Estimates, from a fitted model

# ML-estimated E_g [eV]; ML-estimated Debye temperature [kelvin]; ML-estimated thermal conductivity [W/(m K)]
La2CdSe4 | 1.92 202 1.25
Na2Cu2SnS4 | 1.68 263 1.13
Cd3Sn0.28Bi2.72Se8 | 1.00 177 0.55
Rb6La3Bi2F21 | 5.46 260 0.81
Sr9Y5Sc3Te3Se18 | 1.76 241 0.86
orthorhombic Rb0.06Cs1.94CdSe2 [Pbam] | 3.05 131 0.54
Cr0.15Li2O6SW0.85 | 3.15 361 1.89
Ga0.31In1.69Se3 | 1.93 190 1.01
InAs0.76S0.24 | 0.66 221 6.0
Ba0.9Mn0.1In2O4 | 2.71 345 2.98
NaMg2SnP3 | 1.46 313 2.01
CsTa3Se2O11.4Li0.6 | 3.91 314 1.71
Sr0.02Zn0.98O | 3.25 415 20.4
monoclinic IrH3As3 [Cm] | 1.52 312 3.78
Er1.2Y0.8Sn2Te7 | 0.33 172 0.54
cubic K7GeSe5I [F-43m] | 2.35 174 0.65
Pd0.25Ni0.75S | 0.11 333 6.7
tetragonal Mg12Sn17(B4O29)2 [P-4] | 4.22 510 4.69
BaSn2S4.49Se0.51 | 2.20 220 0.74
Ag0.32Sc2Se1.8S1.2 | 1.42 284 2.01
RhSbO3 | 1.51 372 6.3
Cu4Na0.92S4SbTl0.08 | 1.56 243 0.64
Cs6MnS2.88Se1.12 | 2.42 131 0.60
K0.08Rb0.92PrS2 | 3.56 254 2.04
AgAsH2O4 | 3.33 252 1.39
ErSc3La4O12 | 5.67 488 2.68
RbTbSe4 | 1.69 203 1.06
orthorhombic K2AgIBr2 [Pnma] | 3.39 142 0.375
Ca0.05LaMg0.95B5O10 | 7.46 681 5.6
K2Cd0.4Zn0.6Sn2Se6 | 1.96 163 0.67
Li4.35Mn0.65TeO6 | 3.00 551 2.41
AlInAg2Se4 | 1.88 188 0.60